Rough figures, taken from calculations and perturbed at random

Compound & Symmetry & Case & Theory & Remark & Result \\
\hline
HfO$_2$ (hafnium(IV) oxide) & Pca2$_1$ & (N$_\text{O}$–V$_\text{O}$) defect complex & approximate HSE06 hybrid DFT & a level of N_O–v_O may be missing & complex binding energy (positive if bound) for E$_F$ at midgap 0.6 eV \\
Si (elemental silicon) & - & (Se$_\text{Si}$–Te$_\text{Si}$) defect complex & approximate HSE06 hybrid DFT & - & complex binding energy (positive if bound) for neutral defects 1.59 eV \\
sapphire (aluminum(III) oxide) & - & (V$_\text{Al}$–V$_\text{O}$) defect complex & approximate HSE06 hybrid DFT & v_Al can rearrange into a lower defect & complex binding energy (positive if bound) for V$_\text{Al}^{3-}$ + V$_\text{O}^{1+}$ → (V$_\text{Al}$-V$_\text{O}$)$^{2-}$ 1.57 eV \\
GaN (gallium mononitride) & - & (Sn$_\text{Ga}$–Zn$_\text{Ga}$) defect complex & approximate HSE06 hybrid DFT & - & complex binding energy (positive if bound) for E$_F$ at the VBM -0.17 eV \\
4H-carborundum & - & (Sc$_\text{Si}$–Si$_\text{C}$) defect complex & approximate HSE06 hybrid DFT & - & complex binding energy (positive if bound) for Sc$_\text{Si}^{0}$ + Si$_\text{C}^{1+}$ → (Sc$_\text{Si}$-Si$_\text{C}$)$^{1+}$ 1.14 eV \\
monoclinic ZrO2 & P21/c & Sc on Zr's site next to interstitial F & approximate HSE06 hybrid DFT & Sc_Zr–F_i(0) can rearrange into a lower defect; the host may rearrange around Sc_Zr–F_i(0); Sc_Zr–F_i can rearrange into a lower defect; the host may rearrange around F_i(0); F_i can rearrange into a lower defect & complex binding energy (positive if bound) for Sc$_\text{Zr}^{0}$ + F$_\text{i}^{0}$ → (Sc$_\text{Zr}$-F$_\text{i}$)$^{0}$ 1.23 eV \\
AlN (aluminium nitride) & - & gallium interstitial migration, charge state +1 & approximate r2SCAN meta-GGA & - & migration barrier in the (0 0 1) plane 0.02 eV \\
monoclinic gallium sesquioxide & - & (Hf$_\text{Ga}$–Li$_\text{Ga}$) defect complex & approximate HSE06 hybrid DFT & - & ε(1+/0) − E$_v$ 0.85 eV \\
h-boron nitride & - & (Mg$_\text{B}$–Si$_\text{B}$) defect complex & approximate HSE06 hybrid DFT & - & complex binding energy (positive if bound) for Mg$_\text{B}^{0}$ + Si$_\text{B}^{1+}$ → (Mg$_\text{B}$-Si$_\text{B}$)$^{1+}$ 0.48 eV \\